Machine-learning estimates for possibly hypothetical materials:

1L α-In2Se3 (octahedral In down) on an AuAl2 (111) electrode | ML-r2SCAN+rVV10 with HSE06 band edges (remark: this method failed a lab check) | electron barrier height: -0.44 eV
1L MoSSe (S side down) on an As (0001) electrode | ML-r2SCAN+rVV10 with HSE06 band edges (remark: this method failed a lab check) | electron barrier height: 0.17 eV
1L GaTe on a Pb (111) electrode | ML-r2SCAN+rVV10 with HSE06 band edges (remark: this method failed a lab check) | electron barrier height: 0.44 eV
1L MoSe2 on a 1T-TaS2 electrode | ML-r2SCAN+rVV10 with HSE06 band edges (remark: this method failed a lab check) | electron barrier height: 1.27 eV
1L α-In2Se3 (tetrahedral In down) on a Bi (0001) electrode | ML-r2SCAN+rVV10 with HSE06 band edges (remark: this method failed a lab check) | electron barrier height: 0.32 eV
1L SnSe on a Pb (100) electrode | ML-r2SCAN+rVV10 with HSE06 band edges (remark: this method failed a lab check) | electron barrier height: 0.65 eV
1L BiOCl on a Nb (110) electrode | ML-r2SCAN+rVV10 with HSE06 band edges (remark: this method failed a lab check) | electron barrier height: -0.45 eV
1L PtTe2 on a Ru (11-20) electrode | ML-r2SCAN+rVV10 with HSE06 band edges (remark: this method failed a lab check) | electron barrier height: 1.21 eV